Estimates for ideal, clean interfaces

RbLuSe2 (10-14) (R-3m)/K3OI (110) (Pm-3m) interface | ML-r2SCAN+rVV10 | interface separation energy: 0.25 J/m^2
Pm-3m TbMg(111) on Pbcn W2C(010) | ML-r2SCAN+rVV10 | interface separation energy: 3.93 J/m^2
PdGa (111) (P2_13)/PtIn2 (111) (Fm-3m) interface | ML-r2SCAN+rVV10 | interface separation energy: 2.29 J/m^2
TaC (100) (Fm-3m)/ThO2 (110) (Fm-3m) interface | ML-r2SCAN+rVV10 (remark: this method failed a lab check: work of separation) | interface separation energy: 0.95 J/m^2
As (0001) (R-3m)/RhSi (110) (P2_13) interface | ML-r2SCAN+rVV10 | interface separation energy: 0.91 J/m^2
P4/mmm NbIr(101) on P6/mmm YCo5(11-21) | ML-r2SCAN+rVV10 | interface separation energy: 4.17 J/m^2
TaN (10-10) (P-62m)/MgSiN2 (010) (Pna2_1) interface | ML-r2SCAN+rVV10 (remark: this method failed a lab check: work of separation) | interface separation energy: 2.93 J/m^2
HfSi (001) (Pnma)/TiAlN2 (001) (P4/mmm) [rock salt (100)] interface | ML-r2SCAN+rVV10 | interface separation energy: 1.94 J/m^2
Pm-3m TbMg(111) on Pm-3m NbIr3(111) | ML-r2SCAN+rVV10 | interface separation energy: 3.68 J/m^2
MoO2 (−101) (tugarinovite structure)/Zr (0001) interface | ML-r2SCAN+rVV10 (remark: this method has passed no lab check, and failed one on pairs that react) | work of interfacial separation per unit area: 3.96 J/m^2
R-3m Y2C(0001) on Fm-3m CoSi2(111) | ML-r2SCAN+rVV10 | interface separation energy: 3.81 J/m^2
SrSn (010) (Cmcm)/HfRu (111) (Pm-3m) interface | ML-r2SCAN+rVV10 | interface separation energy: 2 J/m^2
R-3c Zr3O(10-11) on P6/mmm LaZn5(10-10) | ML-r2SCAN+rVV10 | interface separation energy: 2.85 J/m^2
Zr3AlN (001) (Cmcm)/C (111) (Fd-3m) interface | ML-r2SCAN+rVV10 (remark: this method failed a lab check: work of separation) | interface separation energy: 5.24 J/m^2
SiC2N4 (100) (Pn-3m)/Ca4Sb2O (001) (I4/mmm) interface | ML-r2SCAN+rVV10 | interface separation energy: 0.66 J/m^2
SrMg2N2 (0001) (P-3m1)/Ba3P4 (010) (Fdd2) interface | ML-r2SCAN+rVV10 | interface separation energy: 0.62 J/m^2
CoSi2 (110) (Fm-3m)/Ti (0001) (P6_3/mmc) interface | ML-r2SCAN+rVV10 | interface separation energy: 4.96 J/m^2
HfH2 (101) (I4/mmm)/AuSn4 (001) (Ccce) interface | ML-r2SCAN+rVV10 | interface separation energy: 1.45 J/m^2
Li (100) (Im-3m)/InBi (001) (P4/nmm) interface | ML-r2SCAN+rVV10 | interface separation energy: 1.23 J/m^2
ThOTe (001) (P4/nmm)/SrO (100) (Fm-3m) interface | ML-r2SCAN+rVV10 | interface separation energy: 0.35 J/m^2
Nb3Te (111) (Pm-3n)/MgPSe3 (0001) (R-3) interface | ML-r2SCAN+rVV10 (remark: this method failed a lab check: work of separation) | interface separation energy: 2.14 J/m^2
ScS (100) (Fm-3m)/In2O3 (100) (Ia-3) interface | ML-r2SCAN+rVV10 (remark: this method failed a lab check: work of separation) | interface separation energy: 1.27 J/m^2
HfO2 (110) (polar orthorhombic hafnia structure)/Cr (110) interface | ML-r2SCAN+rVV10 (remark: this method failed a lab check: a work of adhesion's change between two substrates) | work of interfacial separation per unit area: 2.32 J/m^2
Ti2O (0001) (P-3m1)/ZrTe3 (001) (P2_1/m) interface | ML-r2SCAN+rVV10 | interface separation energy: 2.29 J/m^2